# Learned estimates of DFT results for real and hypothetical materials (not simulated directly)

- Zr5Si3 (space group P6_3/mcm), neutral Si vacancy, Si-rich growth conditions: ML-r²SCAN formation energy 4.14 eV
- Ni2OSe (space group I-42d), (102)-oriented surface: ML-r²SCAN ionization potential 5.31 eV